Predictions of a model fitted to DFT (not simulated directly)

When I-42m Cu2HgGeS4(110) on I-42d AgAlTe2(110) is calculated with ML-r2SCAN+rVV10 with HSE06 band edges, the valence band offset of the film with respect to the substrate is -0.2 eV. We ran ML-r2SCAN+rVV10 on TbH17C6Cl3O7 in P-1, No. 2 and found that its me* is 5 mₑ. We ran ML-r2SCAN+rVV10 with HSE06 band edges on Fm-3m ScSb(100) on F-43m GaSb(110) (remark: this method failed a lab check) and found that its n-type Schottky barrier height is 0.5 eV. We ran ML-r2SCAN meta-GGA on a N-for-O substitution in Th3Pt4Rh9O28 in P-3, No. 147 (remark: further charges may be stable) and found that its (+/0) CTL above the VBM is 0.2 eV. We ran ML-r2SCAN+rVV10 with HSE06 band edges on Gd2Sn2O7(110) (Fd-3m) on top of HfO2(100) (P42/nmc) (remark: 4f levels left out) and found that its valence band offset of the film with respect to the substrate is -0.4 eV. When a N-for-O substitution in ZnAl2SnO6 in R3, No. 146 is calculated with ML-r2SCAN+rVV10 with HSE06 band edges (remark: further charges may be stable), the (0/-) CTL above the VBM is 2.5 eV. We ran ML-HSE06 hybrid DFT on an ErBi2O4Cl(113) slab in P4/mmm, No. 123 (from the bulk band edges) (remark: 4f levels left out) and found that its VBM depth below vacuum is 6.4 eV. When LuNbO4(010) (C2/c) on top of AlP(110) (F-43m) is calculated with ML-r2SCAN+rVV10 with HSE06 band edges, the valence band offset of the film with respect to the substrate is -3.3 eV. When Mg2Ag6Ga in P-62m, No. 189 is calculated with ML-r2SCAN+rVV10, the ωp is 6.5 eV. We ran ML-r2SCAN+rVV10 with HSE06 band edges on CaNb2O6(010) (Pbcn) on top of SnO2(101) (P42/mnm) and found that its valence band offset of the film with respect to the substrate is -0.4 eV. When amorphous Si30Sb7S63 is calculated with ML-HSE06 hybrid DFT (remark: a learned potential made the glass), the estimated energy gap excluding band tails is 3.3 eV. When the NbPdTe5 homobilayer is calculated with ML-r2SCAN+rVV10 (remark: this method failed a lab check), the work of adhesion is 0.36 J/m². When the Pt(111)/Li3PO4(010) (lithiophosphate type) interface is calculated with ML-r2SCAN+rVV10 with HSE06 band edges, the n-type Schottky barrier height is 5.1 eV. When a LiSrP(102) slab in Pnma, No. 62 is calculated with ML-r2SCAN meta-GGA, the VBM depth below vacuum is 3.1 eV. When ML PtTe2 in contact with Zn(0001) is calculated with ML-r2SCAN+rVV10, the unrelaxed work of separation W_sep is 0.6 J/m². When the Ti(0001)/BaO-terminated BaZrO3(001) (cubic perovskite type) interface is calculated with ML-r2SCAN+rVV10 with HSE06 band edges, the n-type Schottky barrier height is 0.4 eV. We ran ML-r2SCAN+rVV10 on the TaC(100) (Fm-3m)/LiCl(100) (Fm-3m) interface, fit 2 (remark: this method failed a lab check) and found that its interfacial work of separation is 0.4 J/m². We ran ML-r2SCAN meta-GGA on a neutral vacancy on the Ti sublattice in Ti3SnN in R-3m, No. 166 (Ti-rich) and found that its E_f is 1.7 eV. We ran ML-r2SCAN+rVV10 on Y15Bi20Sb6Te2O3 in Pmn21, No. 31 and found that its ωp is 2.8 eV. We ran ML-HSE06 hybrid DFT on Zn7BeTeSe7 in P1 and found that its electronic contribution to the dielectric constant is 6.2. We ran ML-r2SCAN with HSE06 band edges on c-BN(110) covered by AuCu (remark: this method failed a lab check) and found that its n-type Schottky barrier height is 2.5 eV. When Ti2Ni4H in Cmmm, No. 65 is calculated with ML-r2SCAN meta-GGA, the estimated band gap is 0.0 eV. When AgAuSiSe3 in Cc is calculated with ML-HSE06 hybrid DFT, the estimated band gap is 2.1 eV. When a LaScRu6(110) slab in P4/mmm, No. 123 is calculated with ML-r2SCAN meta-GGA, the surface energy per unit area is 1.5 J/m².